Machine-learning estimates, not calculations

Sc$_{2}$C(10$\bar{1}$0) (P$\bar{3}$m1)/SiGe(110) (F$\bar{4}$3m) by surrogate r2SCAN+rVV10 (remark: this method failed a lab check: work of separation) => ideal work of separation (W$_{sep}$) 3.18 J/m^2